Neural-network predictions

[ML-HSE] Be5S8 in F-43m: predicted energy gap = 1.07 eV
[ML-r²SCAN+U] AmV4Fe2TeO18 in P1, temperature: 300 K: lattice thermal conductivity κ_pure of isotopically pure material = 2.07 W m⁻¹ K⁻¹
[ML-optB86b-vdW] RbHIF7 in P-1: predicted energy gap = 4.69 eV
[ML-r²SCAN+rVV10] a-Ta0.78Zr0.22O2.39 (remark: a learned potential made the glass): Young modulus = 99 GPa
[ML-HSE] AuBi2O6 in P42/mnm: predicted energy gap = 0.00 eV
[ML-r²SCAN] Cs2Th(BO3)2 in R-3m: mh = 2.54 m0
[ML-HSE] Ge14Te48As7Os3 in I-4: predicted energy gap = 0.03 eV
[ML-r²SCAN+U+rVV10] SrCuCo2F8 in Cmmm: mh = 10.8 m0
[ML-r²SCAN+rVV10 with HSE06 band edges] Cs2Se3 in Cmc21, selenium vacancy (VSe), growth conditions giving the lowest defect formation energy (remark: further charges may be stable): defect formation enthalpy with the Fermi energy at midgap = 0.44 eV
[ML-r²SCAN] Y2Al3Ni in Imm2: predicted energy gap = 0.00 eV
[ML-r²SCAN+rVV10 with HSE06 band edges] I-42d AgInTe2(110) on R-3m Sb2Te3(0001): valence band discontinuity ΔEv (positive if higher in the film) = -0.22 eV
[ML-HSE06 with spin–orbit coupling] In0.3125Ga0.6875As0.875P0.125/HgxCd1−xS (x = 0.1875) interface, strained to InP (001) (remark: this method failed a lab check): conduction band discontinuity ΔEc (positive if higher in the second layer) = -0.19 eV
[ML-r²SCAN] MoFe2 in P3121 (remark: without LO-TO splitting): highest Γ-point phonon frequency = 333 cm⁻¹
[ML-r²SCAN+rVV10] K2PbCeSe4 in P2/m: conduction-band effective mass = 26.4 m0
[ML-HSE] Gd16Bi15AlO48 in R3: predicted energy gap = 3.91 eV
[an ML model of the study of a defect (r²SCAN+rVV10, against HSE06's band edges, with one trapped carrier's self-interaction removed)] Mg2Zn3TeS4 in I-4m2, fluorine incorporated on the sulfur sublattice (FS) (remark: further charges may be stable): energy of formation of the defect with the Fermi energy at the gap centre, in the growth limit that favours it = 1.58 eV